Machine-learning estimates, not calculations

## α-Al2O3, silicon atom occupying an aluminum site beside scandium at an aluminum site
estimated HSE06 results
remark: shallow levels aren't counted
+1/-1 thermodynamic level below the CBM: 1.54 eV

## fluorite CaF2, nearest-neighbour pair of Sn at a site normally held by Ca and the Ca vacancy
ML-HSE06 results
binding energy of the pair in charge state -2: 0.22 eV